Rb2MnTe2 in Ibam by ML-r2SCAN+rVV10 -> cohesive energy 3.09 eV/atom
Bi2IrPd7P2 in I4/mmm, no. 139 by ML-DFT-r2SCAN -> interband ε2 (5 eV) 5.77
Bi2AgSr2 in C2/m, no. 12 by ML-r2SCAN+rVV10 -> highest plasma frequency 1.49 eV
LaMg3(111)/AuSn4(010) stack by ML-r2SCAN+rVV10 -> contact potential -1.29 eV
NaLiGeS3 in P21/m by ML-DFT-r2SCAN -> distance to the next valence band 0.062 eV
CaMnAs2O6 in R-3, no. 148 by ML-r2SCAN+U and HSE06 -> strongest infrared line's intensity 2111 km/mol
ordered CaRu2Sn0.5Ge1.5 in P-4m2, no. 115 by ML-DFT-r2SCAN -> width of hyperbolic range 0.000 eV
ZrGaSbO6 in P42nm, no. 102 by ML-DFT-r2SCAN -> hole mass (in the ab plane) 1.78 m_e
As16H8S4Se4 in P-1, no. 2 by ML-r2SCAN+rVV10 shifted to the HSE06 gap -> onset of direct absorption at 10 per μm 2.61 eV
YNiLa4S2 in P2/m, no. 10 by ML-r2SCAN+rVV10 -> highest plasma frequency 2.68 eV
ordered CoZn0.5Mg0.5 in Fm-3m, no. 225 by ML-DFT-r2SCAN -> mean phonon frequency 199 cm-1
Rh2Sc2Li in P4/mbm, no. 127 by ML-DFT-r2SCAN -> Young's modulus 81 GPa
HfBi in Cmcm by ML-r2SCAN+rVV10 -> states at Fermi level 0.530 per eV per atom
NpFeCl6 in P-31m, no. 162 by ML-r2SCAN+U+rVV10 shifted to the HSE06 gap -> refractive index at 589 nm (along c) 1.98
BiUO5 in C2/c by ML-DFT-r2SCAN -> electron density of states mass 16.1 m_e
LaPd2SiP in I4mm by ML-DFT-r2SCAN -> volume 17.9 Å³ per atom
Tl2Pt in P3m1, no. 156 by ML-DFT-r2SCAN -> daylight through a 10 nm film 25.5 %
GaFe4Rh in C2/m, no. 12 by ML-DFT-r2SCAN -> spin polarisation at Fermi level -38 %
ZnIr5 in P4/mmm, no. 123 by ML-DFT-r2SCAN -> colour CIELAB (L*) 87.8
Hf3Sn4S10(112) surface in I4/mmm, no. 139, from the bulk band edges by ML-r2SCAN+rVV10 -> electron affinity 4.35 eV
ZnFePdCr in P3m1, no. 156 by ML-DFT-r2SCAN -> Curie Weiss temperature -1248 K
BaMgPo in P-3m1, no. 164 by ML-r2SCAN+rVV10 -> volume 39.7 Å³ per atom
Bi6Si2AsS3 in C2/m, no. 12 by ML-r2SCAN+rVV10 -> interband ε2 (1 eV) 20.1
CaSbF7 in P-1, no. 2 by ML-r2SCAN+rVV10 -> mean phonon frequency 300 cm-1